Estimates, from a fitted model

Columns: ML-estimated lattice parameter [Å]; ML-estimated bulk modulus [GPa]; ML-estimated θ_D [K]; ML-estimated enthalpy of formation from the elements [eV/atom]; ML-estimated thermal conductivity [W m⁻¹ K⁻¹]
Fe₁.₀₆Te₀.₂₉Se₀.₇₁ [P4/nmm], 3.87, 32.4, 200, -0.29, 3.62
YAgCdP₂ [P3m1], 4.14, 71, 283, -0.75, 2.11
Cu₂Ge₃O₈ [P4₃32], 8.0, 141, 511, -1.6, 6.2
MgHgGe₂As₄ [I4̄], 6.02, 66, 251, -0.18, 2.66
Ga₂Mn₃Ag₉As₇ [P6̄], 9.3, 75, 199, -0.11, 0.99
GdFe₃Ba₂O₈ [Pn3̄m], 4.36, 131, 414, -2.6, 2.95
GdSb₂S₂ [I4/mmm], 4.11, 52, 220, -1.2, 9.4
K₀.₁₄Sr₀.₈₆Rh₂As₂ [I4/mmm], 4.10, 67, 236, -0.79, 12.5
LuSi₄Ni₄ [I4₁/acd], 7.4, 167, 455, -0.64, 24.2
K₃AsO₃ [P2₁3], 9.2, 27.9, 273, -1.8, 1.35
Cr1.49Ga0.51O3 [R-3c], 5.24, 227, 661, -2.4, 7.4
Cs₅Ti₆TlO₂₇ [P31c], 9.8, 51, 283, -2.0, 1.04
SrBePdH₄ [P2₁3], 7.0, 48.7, 401, -0.45, 3.36
ErZn₂Ge₂ [I4/mmm], 4.20, 78, 293, -0.43, 16.1
Na₀.₇₄Mn₂.₆FeCo₀.₄ [Pm3̄m], 6.4, 72, 335, 0.02, 5.9
AuFeSb₂ [P3̄m1], 4.15, 91, 219, -0.07, 12.9
Na₃SmF₆ [R3̄], 8.5, 43.8, 348, -3.5, 2.28
Ba3Au [Fm-3m], 9.1, 13.7, 104, -0.40, 3.21
V₀.₂Pt₀.₈ [Fm3̄m], 4.84, 253, 281, -0.24, 22.3
Pd2Ti1.85Sn0.15 [Fm-3m], 5.97, 153, 263, -0.57, 8.4
Co1.32Ni0.68Zn11 [I-43m], 10.0, 111, 344, -0.15, 34.6
TbAgCdP₂ [P3̄m1], 4.19, 71, 268, -0.75, 1.92
Ba₈Cu₃.₉₅GaGe₄₁.₀₅ [Pm3̄n], 11.5, 58, 255, -0.30, 7.5
CeNiS₂O [P4/nmm], 4.59, 97, 316, -1.9, 2.52